Estimates from a network trained on simulations for real and hypothetical materials (not simulated directly):

Calculations on the KNb₀.₅Ta₀.₅O₃–YLu₀.₅Sc₀.₅O₃ heterointerface, pseudomorphic on CaZrO₃(001) with an ML model of a dielectric-dependent hybrid+SOC (remark: this method failed a lab check) yield an electron barrier from the first layer into the second of 3.58 eV.

Calculations on the NaNbO₃–KTaO₃ heterointerface, pseudomorphic on KTaO₃(001) with an ML model of a dielectric-dependent hybrid+SOC (remark: this method failed a lab check) yield an electron barrier from the first layer into the second of 0.41 eV.

Calculations on the β-In₀.₂₅Al₀.₇₅GaO₃–β-Al₁.₅In₀.₂₅Ga₀.₂₅O₃ heterointerface, pseudomorphic on β-Al₀.₅Ga₁.₅O₃(2̄01) with an ML model of a dielectric-dependent hybrid+SOC (remark: this method failed a lab check) yield an electron barrier from the first layer into the second of 0.50 eV.

With an ML model of a dielectric-dependent hybrid+SOC, we obtain for the CaHf₀.₅Zr₀.₅O₃–LaLuO₃ heterointerface, pseudomorphic on PbZr₀.₅Hf₀.₅O₃(001) (remark: this method failed a lab check) an electron barrier from the first layer into the second of 1.11 eV.

Calculations on the Pb₀.₅Sr₀.₅TiO₃–Y₀.₅La₀.₅ScO₃ heterointerface, pseudomorphic on SrTiO₃(001) with an ML model of a dielectric-dependent hybrid+SOC (remark: this method failed a lab check) yield an electron barrier from the first layer into the second of 2.76 eV.

Calculations on KTaO3/K0.5Na0.5Ta0.25Nb0.75O3 on La0.5Bi0.5InO3(001) with an ML model of a dielectric-dependent hybrid+SOC (remark: this method failed a lab check) yield an electron barrier from the first layer into the second of -0.53 eV.

With an ML model of a dielectric-dependent hybrid+SOC, we obtain for the BaGe₀.₅Hf₀.₅O₃–K₀.₅Na₀.₅Ta₀.₂₅Nb₀.₇₅O₃ heterointerface, pseudomorphic on CaZrO₃(001) (remark: this method failed a lab check) an electron barrier from the first layer into the second of -3.06 eV.

Calculations on the LaScO₃–CaTi₀.₂₅Zr₀.₇₅O₃ heterointerface, pseudomorphic on AgNbO₃(001) with an ML model of a dielectric-dependent hybrid+SOC (remark: this method failed a lab check) yield an electron barrier from the first layer into the second of -1.63 eV.

Calculations on the Ca₀.₅Ba₀.₅HfO₃–Sr₀.₅Ba₀.₅ZrO₃ heterointerface, pseudomorphic on KNbO₃(001) with an ML model of a dielectric-dependent hybrid+SOC (remark: this method failed a lab check) yield an electron barrier from the first layer into the second of -0.45 eV.

Calculations on K0.5Na0.5TaO3/PbHf0.25Sn0.75O3 on SrTiO3(001) with an ML model of a dielectric-dependent hybrid+SOC (remark: this method failed a lab check) yield an electron barrier from the first layer into the second of 0.18 eV.

Calculations on the NaTaO₃–AgSb₀.₅Ta₀.₅O₃ heterointerface, pseudomorphic on BaSn₀.₂₅Ti₀.₇₅O₃(001) with an ML model of a dielectric-dependent hybrid+SOC (remark: this method failed a lab check) yield an electron barrier from the first layer into the second of 0.01 eV.

With an ML model of a dielectric-dependent hybrid+SOC, we obtain for the β-In₀.₅Al₁.₅O₃–β-Ga₀.₅Al₁.₅O₃ heterointerface, pseudomorphic on β-Al₁.₂₅Ga₀.₇₅O₃(010) (remark: this method failed a lab check) an electron barrier from the first layer into the second of 0.85 eV.